# Neural-network predictions

Q: What does ML-r²SCAN+rVV10 with HSE06 band edges give for I-42m NiSi3P4(102) on P3121 Te(10-10)?
A: The valence-band edge of the film above that of the substrate is -0.38 eV.

Task: estimate the ML-r²SCAN result for MnSi3 on amorphous ZrO2 (remark: a learned potential made the glass; this method failed a lab check).
Answer: gate electrode EWF 3.90 eV

Q: What does ML-r²SCAN+rVV10 with HSE06 band edges give for Pm-3m HfRu(111)/F-43m BeSe(110) (remark: this method failed a lab check)?
A: The n-SBH is 1.42 eV.

Q: What does ML-r²SCAN give for Zn7SrCs28P14 (R-3, No. 148)?
A: The clamped-ion permittivity ε∞ computed with the r2SCAN functional is 5.25.

Q: What does ML-RPBE give for the (012) surface plane of Bi2AgCuAl2Li2 (Pmmm, No. 47)?
A: The CO adsorption energy using the revised PBE functional of Hammer, Hansen and Nørskov is -0.37 eV.

Task: estimate the ML-HSEsol result for InTiTaO6 (P312).
Answer: E_form -2.74 eV/atom

Q: What does ML-HSE give for CrTl3Y6Te4S6 (I4mm, No. 107)?
A: The estimated band gap Eg is 0.16 eV.

Q: What does ML-r²SCAN give for Ni3NbP3 (Cmcm, No. 63)?
A: The modulus of elasticity in shear is 76 GPa.

Task: estimate the ML-r²SCAN, quasi-harmonic to first order result for Hf9Ho6B10Te5 (P4/nmm, No. 129).
Answer: average linear CTE at 300 K (r2SCAN) 8.2 ppm/K

Q: What does ML-r²SCAN give for Bi2CaBa2 (Cmc21, No. 36)?
A: The estimated band gap Eg is 1.25 eV.

Task: estimate the ML-HSE06 with spin–orbit coupling result for In0.8125Ga0.1875As0.5P0.5/InxAl1−xAs (x = 0.375) on GaSb(001) (remark: this method failed a lab check).
Answer: valence-band edge of the first layer above that of the second layer 0.06 eV

Q: What does ML-DD-r²SCANH with spin-orbit coupling give for sodium pertechnetate (NaTcO4) (I41/a, No. 88)?
A: The estimated band gap Eg is 5.80 eV.

Task: estimate the ML-r²SCAN result for SbZr4Se8 (F-43m, No. 216).
Answer: E_form -1.32 eV/atom

Task: estimate the ML-r²SCAN result for the (110) surface plane of PdIrGe2 (Pmc21, No. 26).
Answer: CO adsorption energy (r2SCAN) -1.55 eV

Task: estimate the ML model of the study of adsorption in HSE06 (starting from r²SCAN+rVV10's structures) result for the (10-12) surface plane of Nb4LiS8 (P63/mmc, No. 194).
Answer: CO adsorption energy (HSE06) -1.13 eV

Task: estimate the ML-r²SCAN result for a dilute Ni solute in Zr (P63/mmc).
Answer: solution energy relative to the elemental solute 0.60 eV